Properties predicted by machine learning for known or invented materials:

We ran ML-DD-RSH-CAM on a missing F atom (VF) in Ce1 F5 Li1 (I4_1/a) (remark: further charges may be stable) and found that its transition level below conduction band (0/-1) is 0.79 eV. When a F-for-S substitution (FS) in Cd1 Cu2 S2 Si1 Te2 (Fmm2) is calculated with ML-r2SCAN with HSE06 band edges (remark: further charges may be stable), the transition level below conduction band (0/-1) is 0.17 eV. We ran ML-hybrid DFT (HSE06) on a N-for-O substitution (N(O)) in La1 O4 V1 (I4_1/amd) (remark: further charges may be stable) and found that its transition level below conduction band (0/-1) is 2.30 eV. We ran ML-r2SCAN with HSE06 band edges on a Ge-for-Mg substitution (GeMg) in Mg1 N2 Si1 (Pna2_1) (remark: further charges may be stable) and found that its transition level below conduction band (0/-1) is 0.76 eV.